Task: estimate the ML-r²SCAN result for a (001)-oriented HfMo3O6 surface in P2/m.
Answer: work function 4.48 eV